Learned estimates of DFT results for known or invented materials (not calculations):

When the β-Ga1.5Al0.5O3–β-Al1.25In0.5Ga0.25O3 heterointerface on β-Ga2O3(−201) is calculated with an ML model of a dielectric-dependent hybrid+SOC (remark: this method failed a lab check), the electron barrier from the first layer into the second is 0.29 eV.
When the BaTi0.25Hf0.75O3–Ba0.5Pb0.5Zr0.75Ge0.25O3 heterointerface on LaScO3(001) is calculated with an ML model of a dielectric-dependent hybrid+SOC (remark: this method failed a lab check), the electron barrier from the first layer into the second is 0.61 eV.